Machine-learning estimates, not calculations

crystal; symmetry; case; theory; remark; result
Al2O3; -; interstitial C [0], θ-phase; estimated r2SCAN; -; activation energy for migration 1.55 eV
ZnSe; -; Hf_int(+4), zinc-blende; surrogate r2SCAN; -; activation energy for migration 1.65 eV
zinc-blende GaAs; -; nearest-neighbor pair of sodium substituting for gallium and copper replacing a gallium atom; ML-HSE06; -; energy released by the reaction Cu_Ga(-1) + Na_Ga(-2) → Cu_Ga–Na_Ga(-3) -0.3 eV
In0.5Ga0.5As, with In and Ga in alternate (001) planes (the real alloy is mostly random); -; nearest-neighbour pair of a single P atom replacing As and Sb on the Ga sublattice; ML-HSE06; -; stabilization energy of the pair in P_As(0) + Sb_Ga(+2) → P_As–Sb_Ga(+2) 0 eV
tetragonal SrTiO3; -; B on Sr's site next to Y on Ti's site; ML-HSE06; shallow levels aren't counted; energy of the +1/0 transition above the valence band top 0.45 eV
Si; -; Br(i)(+3), diamond-cubic; ML-estimated r2SCAN; -; migration barrier 1.96 eV
2H-WS2; P63/mmc; Al replacing a W atom next to C at a S site; ML-estimated HSE06; -; binding energy for all-neutral constituents 0.35 eV
rhombohedral perovskite LaAlO3; -; As on O's site next to a vacancy of O; estimated HSE06; -; binding energy (positive if they attract) (As_O(-1) + v_O(0) → As_O–v_O(-1)) 0.6 eV
β-Si3N4; P63/m; O on N's site next to interstitial Mn; estimated HSE06; -; association energy for O_N(0) + Mn_i(0) → O_N–Mn_i(0) 1.59 eV
β-Ga2O3; -; Mo_Ga-Mo_Ga pair; surrogate HSE06; -; binding energy (attraction positive) for Mo_Ga(+2) + Mo_Ga(+2) → Mo_Ga–Mo_Ga(+4) -1.2 eV
low quartz (SiO2); -; first-neighbour pair formed by the Sn_Si substitutional defect and Ca at a site normally held by Si; ML-predicted HSE06; -; binding energy with the Fermi level at mid-gap 0.02 eV
2H-WSe2; -; Ga on W's site next to Sc on W's site; ML-estimated HSE06; shallow levels aren't counted; transition level below conduction band (-2/-3) 0.26 eV
m-HfO2; -; interstitial N atom and interstitial Cu side by side; ML-estimated HSE06; -; charge-conserving binding energy for Cu_i(+1) + N_i(-1) → Cu_i–N_i(0) 0.86 eV
wurtzite ZnO; -; Mo replacing a Zn atom paired with Nb at a Zn site; surrogate HSE06; -; complex binding energy, Mo_Zn(+2) + Nb_Zn(+3) → Mo_Zn–Nb_Zn(+5) -2.23 eV
cubic Y2O3; Ia-3; Al on Y's site next to Li on Y's site; ML-HSE06; -; binding energy (attraction positive) for Al_Y(+1) + Li_Y(0) → Al_Y–Li_Y(+1) 1.33 eV
HfSiO4; -; interstitial B atom in charge state +1, zircon-type; ML-estimated HSE06; -; rate-limiting migration barrier 1.22 eV
ZnS; -; Ge interstitial, q = +2, zinc-blende; ML-predicted r2SCAN; -; migration barrier 0.89 eV
fluorite CaF2; -; Mo atom at an interstitial site carrying total charge +2; ML-estimated r2SCAN; -; migration energy 2.08 eV
wurtzite GaN; -; Li on Ga's site next to Ti on Ga's site; surrogate HSE06; -; binding energy of the complex formed via Li_Ga(-2) + Ti_Ga(+1) → Li_Ga–Ti_Ga(-1) 1.26 eV
4H-SiC; -; Ag on C's site next to a vacancy of C; surrogate HSE06; -; binding energy (positive if they attract) (Ag_C(-3) + v_C(0) → Ag_C–v_C(-3)) 2.51 eV
hexagonal La2O3; -; 1NN complex of the Na-on-La substitution with a single Co interstitial; estimated HSE06; shallow levels aren't counted; -2/-3 charge-state transition energy above the VBM 5.04 eV
cuprite Cu2O; -; interstitial Ni next to N at an interstitial site; ML-estimated HSE06; shallow levels aren't counted; position of the 0/-1 level above the VBM 1.43 eV
cubic diamond (C); -; In occupying one C site in the first coordination shell of Zn occupying one C site; estimated HSE06; -; binding energy of the neutral pair 5.11 eV
fluorite CeO2; -; Ni_i defect in the first coordination shell of a single As atom replacing O; ML-estimated HSE06; shallow levels aren't counted; E(+7/+5) − E_VBM 1.15 eV
zinc-blende CdTe; F-43m; complex of Br at a site normally held by Te and substitutional Ga on the Te site at nearest-neighbour separation; estimated HSE06; -; charge-neutral pair binding energy 1.51 eV
α-SnO; P4/nmm; Hf substituting for Sn beside a Hf atom occupying a Sn site; ML-estimated HSE06; -; pair binding energy at total charge 0 0.11 eV
zinc-blende SiGe; F-43m; complex of Bi at a Si site and O replacing a Si atom, an ordered alloy; ML-HSE06; -; binding energy, neutral complex from neutral partners 1.05 eV
zinc-blende AlAs; -; Ge_int, q = 0; ML-r2SCAN; -; diffusion barrier 0.78 eV
wurtzite AlN; -; first-neighbour pair formed by one C atom in place of a host N atom and one As atom in place of a host N atom; surrogate HSE06; shallow levels aren't counted; 0/-1 charge-state transition energy above the VBM 2.32 eV
zinc-blende ZnTe; -; nearest-neighbour configuration of Sn occupying one Zn site and the F interstitial; ML-estimated HSE06; -; equilibrium binding energy at the conduction band's bottom 0.19 eV
germanium; -; N_Ge-Cu_i pair; ML-HSE06; -; defect-pair binding energy for N_Ge(-1) + Cu_i(+1) → N_Ge–Cu_i(0) 1.11 eV
ZrO2; -; diffusing Ag interstitials, q = +1, tetragonal; surrogate r2SCAN; -; migration barrier 1.66 eV